Values estimated by a neural network for materials that may not exist.

Calculations on Pu5Al6Ga4Cu10Pd15 (I4/mmm) with ML-DFT-r2SCAN yield a predicted band gap of 0.00 eV.